Approximate values: calculated results with some random noise added.

Approximate r2SCAN+rVV10 with HSE06 band edges electron barrier from the lower sheet into the upper for 1L-Mo$_{0.25}$W$_{0.75}$S$_{2}$/1L-MoTeS: about 0.4 eV.
The approximate r2SCAN+rVV10 with HSE06 band edges number for the electron barrier from the lower sheet into the upper of 1L-BiTeBr/1L-MoTe$_{2}$ (remark: unreliable, as it has next to no gap) is -1.27 eV.
For SnS2 on GeI2, we find the approximate r2SCAN+rVV10 with HSE06 band edges electron barrier from the lower sheet into the upper to be -1.15 eV.
At the approximate r2SCAN+rVV10 with HSE06 band edges level, the electron barrier from the lower sheet into the upper for 1L-Mo$_{0.75}$W$_{0.25}$S$_{2}$/1L-MoTeSe is 0.2 eV.
Q: What is the approximate r2SCAN+rVV10 with HSE06 band edges electron barrier from the lower sheet into the upper for 1L-BN/1L-Mo$_{0.5}$W$_{0.5}$S$_{2}$? A: 2.5 eV.
Property: electron barrier from the lower sheet into the upper; system: 1L-HfSeS/1L-ZrSeS; approximate r2SCAN+rVV10 with HSE06 band edges value: about 0.0 eV.
For the electron barrier from the lower sheet into the upper for 1L-PdS$_{2}$/1L-GaSe, the approximate r2SCAN+rVV10 with HSE06 band edges value is -0.58 eV.
The entry for 1L-WSTe/1L-SnSe$_{2}$ (remark: unreliable, as it has next to no gap) records the approximate r2SCAN+rVV10 with HSE06 band edges electron barrier from the lower sheet into the upper as about 1.5 eV.
The predicted electron barrier from the lower sheet into the upper for In2Se3-up on BiTeI, using approximate r2SCAN+rVV10 with HSE06 band edges, is about -0.35 eV.
Using approximate r2SCAN+rVV10 with HSE06 band edges, we find that the electron barrier from the lower sheet into the upper for 1L-SiH/1L-ZrS$_{3}$ is about 1.87 eV.
What does approximate r2SCAN+rVV10 with HSE06 band edges give for the electron barrier from the lower sheet into the upper of 1L-BN/1L-WTeSe? 2.70 eV.
[approximate r2SCAN+rVV10 with HSE06 band edges] The electron barrier from the lower sheet into the upper for 1L-ZrNCl/1L-PtSe$_{2}$ is -0.60 eV.
For 1L-Cu$_{2}$WS$_{4}$/1L-MoTe$_{2}$, we find the approximate r2SCAN+rVV10 with HSE06 band edges electron barrier from the lower sheet into the upper to be about 0.2 eV.
If approximate r2SCAN+rVV10 with HSE06 band edges is used for 1L-LaOCl/1L-ZrSe$_{2}$, the resulting electron barrier from the lower sheet into the upper is about 2.4 eV.
For Bi2Se3 on HfNBr, the electron barrier from the lower sheet into the upper at the approximate r2SCAN+rVV10 with HSE06 band edges level of theory is -1.89 eV.
According to approximate r2SCAN+rVV10 with HSE06 band edges, the electron barrier from the lower sheet into the upper for 1L-PbO/1L-SiH equals about 1.18 eV.
